## two-layer CuGe₆N₆H₄O₂ slab
ML-r²SCAN+rVV10 results
remark: this method failed a lab check
work of separation: 0.364 J/m²

## O₃Zr₂ [Pnma], (112) surface
ML-DFT (r2SCAN) results
surface energy: 1.65 J/m²

## Al₇O₁₂Sc [R3], (0001) surface, from the bulk band edges
ML-hybrid DFT (HSE06) results
ionization potential: 7.22 eV

## amorphous AlSiSrOx (Al:Si:Sr = 66:18:16)
an ML model of a learned potential results
density: 3.05 g/cm³

## a-Sn₀.₆Al₀.₄O₁.₈–GaN interface
ML-r²SCAN with hybrid band edges results
remark: a learned potential made the glass; this method failed a lab check
electron barrier: -0.41 eV

## β-Al1.25In0.5Ga0.25O3/β-Al1.5In0.5O3 on β-Al0.25Sc1.75O3(010)
an ML model of a dielectric-dependent hybrid with spin–orbit coupling results
remark: this method failed a lab check
hole barrier from the first layer into the second: 0.13 eV

## Ge₄Sb₃Si [R3m], (0001) surface
ML-r²SCAN+rVV10 results
surface energy: 0.24 J/m²

## BaPd₂S₄ [P2₁/m], S-site Cl
ML-r²SCAN with HSE06 band edges results
remark: further charges may be stable
transition level above valence band (+1/0): 0.67 eV

## AlAs₄K₆LiMg₄Sb₂ [C222]
ML-r²SCAN+rVV10 results
bulk modulus: 28.1 GPa

## Sr₀.₅Pb₀.₅HfO₃–PbSn₀.₅Ti₀.₅O₃ heterointerface grown on NdScO₃(001)
an ML model of a dielectric-dependent hybrid with spin–orbit coupling results
remark: this method failed a lab check
hole barrier from the first layer into the second: 0.10 eV

## LaCuSb [P63/mmc]
ML-DFT (r2SCAN) results
plasma frequency: 1.50 eV

## C [P63/mmc], dilute Ga solute
ML-r²SCAN+rVV10 results
heat of solution from its element: 6.91 eV

## GeHf₂O₆ [P4₂/mnm]
ML-hybrid DFT (HSE06) results
energy of formation: -2.92 eV per atom

## CeO₂(111) [Fm3̄m] with a ZnS(110) [F4̄3m] overlayer
ML-r²SCAN+rVV10 with HSE06 band edges results
valence offset (film less substrate): 1.65 eV

## I4/mmm Ba2PbO4(112) on Pmn21 Cu2CdSiSe4(010)
ML-r²SCAN+rVV10 results
remark: this method failed a lab check
work of separation: 0.79 J/m²

## CoNi₂Zn₆ [P3̄m1]
ML-DFT (r2SCAN) results
energy of formation: -0.08 eV per atom

## GeRb₂Se₃ [P1̄], (121) surface
ML-DFT (r2SCAN) results
surface energy: 0.17 J/m²

## Mg3Cu2Ga [P-3m1]
ML-DFT (r2SCAN) results
shear modulus: 33.7 GPa

## CoKNiSe₂ [I4̄m2], Se vacancy hopping, path: the easiest
ML-r²SCAN+rVV10 on a learned potential's paths results
migration barrier: 1.25 eV

## two-layer LiIO₃ slab
ML-r²SCAN+rVV10 results
remark: this method failed a lab check
work of separation: 0.523 J/m²

## As₂BaRb₆ [P4/mmm]
ML-DFT (r2SCAN) results
bulk modulus: 9.0 GPa

## Al₅Ir₅ScSiTi₄ [Pbam]
ML-DFT (r2SCAN) results
predicted band gap: 0.00 eV

## amorphous Si-Ta-Sr-O-N (cation ratio Si:Ta:Sr = 53:27:20, N/(N+O) = 0.3)
ML-DFT (r2SCAN) results
remark: a learned potential made the glass
formation energy: -2.39 eV/atom

## Li₂Sb₂Te [I4/mmm]
ML-r²SCAN+rVV10 results
predicted band gap: 0.00 eV

## InIr₃NiSr [Pnma], (210) surface
ML-RPBE results
adsorption energy of OH by RPBE: -0.54 eV

## MoO₂(0001) [P6₃/mmc] with an YNbO₄(010) [C2/c] overlayer, lattice match 2
ML-r²SCAN+rVV10 with HSE06 band edges results
valence offset (film less substrate): -2.33 eV

## ScPtSb(110) [F4̄3m] with an AlInP₂(112) [P4̄m2] [zincblende (110)] overlayer
ML-r²SCAN+rVV10 with HSE06 band edges results
valence offset (film less substrate): -1.39 eV

## Cs₂Li₂O₄Si [Cmce]
ML-DFT (r2SCAN) results
mean lattice thermal conductivity with one isotope of each element at 300 K by the Boltzmann equation in r2SCAN: 1.38 W/(m K)

## B₂NZr₂ [P6̄m2], (112̄0) surface
ML-DFT (r2SCAN) results
work function: 3.54 eV

## amorphous Ge–Se (69 at.% Ge and 31 at.% Se)
ML-r²SCAN with HSE06's shift results
remark: a learned potential made the glass; this method failed a lab check
predicted Tauc gap: 0.50 eV

## GaLiSc [Cmcm], (131) surface
ML-DFT (r2SCAN) results
surface energy: 1.09 J/m²

## Ca₂O₅Y₂ [C2/m]
ML-DFT (r2SCAN) results
mean electron mass: 0.81 electron masses